Neural-network predictions.

When Ta in Ni at 450 K is calculated with ML-r²SCAN, the Gibbs energy of GB segregation is -0.52 eV. We ran ML-r²SCAN on H solute in Mo at 550 K and found that its Gibbs energy of GB segregation is -0.87 eV. When Hf solute in Ni at 450 K is calculated with ML-r²SCAN, the Gibbs energy of GB segregation is -0.91 eV. When Al in Pd at 450 K is calculated with ML-r²SCAN, the Gibbs energy of GB segregation is -0.18 eV. When Cr solute in Cu at 650 K is calculated with ML-r²SCAN, the Gibbs energy of GB segregation is -0.30 eV. When Mo solute in Rh at 800 K is calculated with ML-r²SCAN, the Gibbs energy of GB segregation is -0.16 eV. When Zn in Co at 500 K is calculated with ML-r²SCAN, the Gibbs energy of GB segregation is -0.16 eV. We ran ML-r²SCAN on Tc solute in Ag at 600 K and found that its Gibbs energy of GB segregation is -0.04 eV. When Se in Al at 400 K is calculated with ML-r²SCAN, the Gibbs energy of GB segregation is -0.94 eV. We ran ML-r²SCAN on Ir solute in Ni at 450 K and found that its Gibbs energy of GB segregation is -0.22 eV. When Mg solute in Pt at 750 K is calculated with ML-r²SCAN, the Gibbs energy of GB segregation is 0.05 eV. When S solute in Au at 550 K is calculated with ML-r²SCAN, the Gibbs energy of GB segregation is -0.68 eV. We ran ML-r²SCAN on Ge in Pd at 550 K and found that its Gibbs energy of GB segregation is -0.61 eV. When Ti solute in Co at 750 K is calculated with ML-r²SCAN, the Gibbs energy of GB segregation is -0.35 eV. When F in Ni at 800 K is calculated with ML-r²SCAN, the Gibbs energy of GB segregation is -1.42 eV. When Sr solute in Cu at 750 K is calculated with ML-r²SCAN, the Gibbs energy of GB segregation is -1.94 eV. When Br solute in Ru at 450 K is calculated with ML-r²SCAN, the Gibbs energy of GB segregation is -1.62 eV. We ran ML-r²SCAN on Be solute in Cu at 650 K and found that its Gibbs energy of GB segregation is -0.40 eV. When Be solute in Cu at 850 K is calculated with ML-r²SCAN, the Gibbs energy of GB segregation is -0.40 eV. We ran ML-r²SCAN on La solute in Al at 500 K and found that its Gibbs energy of GB segregation is -1.82 eV. When Cr in hcp Co at 800 K is calculated with ML-r²SCAN, the Gibbs energy of GB segregation is -0.17 eV. When Pt solute in Rh at 600 K is calculated with ML-r²SCAN, the Gibbs energy of GB segregation is -0.22 eV. When S solute in Al at 800 K is calculated with ML-r²SCAN, the Gibbs energy of GB segregation is -1.03 eV. We ran ML-r²SCAN on V solute in Ta at 500 K and found that its Gibbs energy of GB segregation is -0.36 eV. When H in Al at 400 K is calculated with ML-r²SCAN, the Gibbs energy of GB segregation is -0.23 eV. When Zn solute in Mo at 600 K is calculated with ML-r²SCAN, the Gibbs energy of GB segregation is -0.55 eV. We ran ML-r²SCAN on Fe in Au at 450 K and found that its Gibbs energy of GB segregation is -0.09 eV. When Cl in W at 900 K is calculated with ML-r²SCAN, the Gibbs energy of GB segregation is -2.76 eV. We ran ML-r²SCAN on H solute in Cu at 500 K and found that its Gibbs energy of GB segregation is -0.22 eV. We ran ML-r²SCAN on Cr in Cu at 900 K and found that its Gibbs energy of GB segregation is -0.30 eV. We ran ML-r²SCAN on Sn solute in Ag at 400 K and found that its Gibbs energy of GB segregation is -0.17 eV. When Fe solute in Cu at 700 K is calculated with ML-r²SCAN, the Gibbs energy of GB segregation is -0.14 eV.